Estimates, from a fitted model

For each compound: ML-estimated lattice thermal conductivity κ_L [W/(m K)]; ML-estimated characteristic Debye temperature [K]
Yb0.705Y0.235Fe4Sb12.07, 1.15 290
CoSmSb2, 3.36 270
SrAs2Be2, 10.6 390
Bi0.59Sb1.41Te3, 1.05 170
LuAsNi [F-43m], 6.6 320
LuNaSb, 2.43 210
Ca3AlSb3, 1.44 250
Ba0.9InZn0.1Te2 [I-42d], 0.448 160